Learned estimates of DFT results (not first-principles results):

ML-DFT-r2SCAN run on Na3MoO4H (space group P212121) finished: electron DOS effective mass = 9 mₑ
ML-DFT-r2SCAN run on Cs4BaU3O12 (space group Im-3m) finished: electron DOS effective mass = 25 mₑ